Surrogate-model predictions

surrogate r2SCAN+rVV10 run on tetragonal W5Si3 (100)/rhombohedral NiTiO3 (10-11) (remark: this method failed a lab check: work of separation) finished: work of separation = 2.05 J/m²
surrogate r2SCAN+rVV10 run on cubic Mo (100)/cubic LaNi2 (110) finished: work of separation = 3.67 J/m²
surrogate r2SCAN+rVV10 run on cubic SiC2N4 (100)/tetragonal Ca4Sb2O (001) finished: work of separation = 0.66 J/m²
surrogate r2SCAN+rVV10 run on Ta(110) on LaGaO3(010) (orthorhombic perovskite structure) (remark: this method failed a lab check: a work of adhesion's change between two substrates) finished: work of separation = 3.54 J/m²